Learned estimates of DFT results for real and hypothetical materials (not simulated directly).

compound & space group & theory & predicted energy gap [eV] \\
\hline
AuCuHf & P4/nmm & ML-r2SCAN meta-GGA & 0.00 \\